| Crystal | Space group | Case | Theory | Remark | Result |
|---|---|---|---|---|---|
| Na solute in Ru at 650 K | - | - | ML-r²SCAN | - | ΔG_seg at grain boundaries -0.94 eV |
| rhombohedral ordered Ca2AgSbTe2.4Se1.6 | R-3m | - | ML-r²SCAN | - | bulk modulus B_0 43.2 GPa |
| GaN channel with an a-Lu0.7Zr0.3O1.65 dielectric | - | - | ML-r2SCAN with hybrid band edges | a learned potential made the glass; this method failed a lab check | ΔE_c (Lu0.7Zr0.3O1.65 relative to GaN) 1.52 eV |
| B2 TmTl(100)/monoclinic HfO2(11-1) | - | - | ML-r2SCAN+rVV10 with HSE06 band edges | this method failed a lab check; 4f levels left out | n-type Schottky barrier height 0.84 eV |
| orthorhombic MnGeSe3 | Fdd2 | - | ML-r2SCAN+U and HSE06 | - | electronic part of the relative permittivity (ε_el) 6.91 |
| (111)-oriented cubic Ni4PtY surface | F-43m | - | ML-r²SCAN | - | specific surface energy 1.95 J/m2 |
| YPtSb | F-43m | (100) surface, from the bulk band edges | ML-HSE | - | valence band maximum below the vacuum level 3.92 eV |
| monoclinic CeLi2Cs2O4 | C2/m | - | ML-r²SCAN | - | estimated E_gap 2.42 eV |